ML-DFT-r2SCAN gives YGa6 on Si(001), with segregated Al an interface energy of 0.5 J/m2.
ML-DFT-r2SCAN gives the Cd$_2$SeTe(001)–Sc$_5$Pb$_3$ interface an interface energy of -1.1 J/m2.
ML-DFT-r2SCAN predicts that the Si(100)–Zr$_3$In interface, with La segregated at the interface has an interface energy of -0.5 J/m2.
ML-DFT-r2SCAN predicts that the O-terminated diamond(111)–Pd$_2$B interface has an interface energy of -3.3 J/m2.
ML-DFT-r2SCAN gives the AlN(10-10)–PtTe$_2$ interface an interface energy of 2.2 J/m2.
ML-DFT-r2SCAN predicts that the ZnSe(110)–FeSn interface has an interface energy of 1.4 J/m2.
ML-DFT-r2SCAN gives the AlSb(001)–LaSi interface an interface energy of -0.2 J/m2.
ML-DFT-r2SCAN gives the ZnO(0001)–Sc interface an interface energy of -7.1 J/m2.